Rough figures, taken from calculations and perturbed at random

alpha-GaN, Sc on Ga's site next to interstitial Be by approximate HSE06 → complex binding energy with E_F at the conduction band's bottom 0.41 eV
monoclinic HfO2, N_O-Ta_Hf pair by approximate HSE06 → binding energy of the complex formed via N_O(-1) + Ta_Hf(+1) → N_O–Ta_Hf(0) 0.29 eV
wurtzite AlN (P63mc), Ga on Al's site next to Ga on Al's site by approximate HSE06 → binding energy for all-neutral constituents 0.32 eV
α-Al2O3, C on Al's site next to Hf on Al's site by approximate HSE06 → pair binding energy for a Fermi level at mid-gap 1.15 eV
monoclinic ZrO2, Mg on Zr's site next to Y on Zr's site by approximate HSE06 (remark: the host may rearrange around Mg_Zr(+1)) → complex binding energy, Mg_Zr(+1) + Y_Zr(-1) → Mg_Zr–Y_Zr(0) 0.9 eV
rutile SnO2, single Ga atom replacing Sn with Zn on the Sn sublattice as its nearest neighbour by approximate HSE06 (remark: the host may rearrange around Ga_Sn–Zn_Sn(-1)) → equilibrium binding energy at mid-gap 0.24 eV
silicon, antimony at a silicon site paired with a silicon interstitial by approximate HSE06 (remark: the host may rearrange around Sb_Si–Si_i(-1)) → binding energy of the pair in charge state -1 0.89 eV
4H-SiC (P63mc), 1NN complex of the O interstitial with Be on the Si sublattice by approximate HSE06 (remark: Be_Si–O_i can rearrange into a lower defect) → binding energy (positive if they attract) (Fermi level at mid-gap) 1.17 eV